Estimates for ideal, clean interfaces

| Crystal | Functional | Remark | Work of separation [J/m²] |
|---|---|---|---|
| Ti3Al(0001) (P63/mmc) deposited on Pt(100) (Fm-3m) | ML-estimated r2SCAN+rVV10 | - | 6.22 |
| UO3(100) (Pm-3m) deposited on C(100) (Fd-3m) | ML-estimated r2SCAN+rVV10 | - | 2.64 |
| Au(111) (Fm-3m) deposited on Ta2B(101) (I4/mcm) | ML-estimated r2SCAN+rVV10 | - | 3.6 |
| I-4 Ti3Ge(110) on Pm-3m ErMg(110) | ML-estimated r2SCAN+rVV10 | - | 2.47 |
| P42/mnm RuO2(110) on Fd-3m Ge(100) | ML-estimated r2SCAN+rVV10 | this method failed a lab check: work of separation | 2.07 |
| AgI(110) (F-43m) deposited on SnO2(100) (P42/mnm) | ML-estimated r2SCAN+rVV10 | - | 0.47 |
| GeS(100) (Pnma) deposited on AlTaO4(010) (Pbcn) | ML-estimated r2SCAN+rVV10 | - | 0.48 |
| R-3c LaCuO3(11-20) on R3m GeTe(11-20) | ML-estimated r2SCAN+rVV10 | this method failed a lab check: work of separation | 1.31 |
| Pm-3m Ba3SnO(100) on I-43d Y2C3(100) | ML-estimated r2SCAN+rVV10 | - | 1.43 |
| TaB(010) (Cmcm) deposited on LaH2(110) (Fm-3m) | ML-estimated r2SCAN+rVV10 | - | 2 |
| Pnma NiSi(001) on Pnma HfSi(001) | ML-estimated r2SCAN+rVV10 | - | 2.75 |
| RhSi(100) (P213) deposited on MnS(100) (Fm-3m) | ML-estimated r2SCAN+rVV10 | this method failed a lab check: work of separation | 1.14 |